Neural-network predictions for known or invented materials (not simulated directly):

According to ML-r²SCAN+rVV10, a-Hf23.5Zr5.8Lu4.8O65.9 (remark: a learned potential made the glass) has a density of 8.79 g/cm³.